A fitted model's guesses for possibly hypothetical materials (not first-principles results):

| Formula | Space group | Functional | Remark | Result |
|---|---|---|---|---|
| c-BN(001)–Pt₃Pb interface | - | ML-r²SCAN with HSE06 band edges | this method failed a lab check | hole injection barrier 2.32 eV |
| La-Mg compound LaMg₂ | P6/mmm | ML-r2SCAN meta-GGA | - | centroid of the phonon DOS 138 cm^-1 |
| ScW₂BO₈ | P2/c | ML-r²SCAN+U | - | transverse contraction ratio 0.322 |
| Cu₃Au(111) in contact with Pd-terminated PdCoO₂(0001) (delafossite type) | - | ML-r²SCAN+rVV10 | this method failed a lab check | θ_c 0 degrees |